{"formula": "Ba2Ru2Cu", "sg": "Immm", "xc": "ML-r²SCAN", "formation energy with spin-orbit coupling [eV/atom]": 0.08}
{"formula": "MgSc7In8Te16", "sg": "C2/m", "xc": "ML-r2SCAN+rVV10", "formation energy with spin-orbit coupling [eV/atom]": -0.95}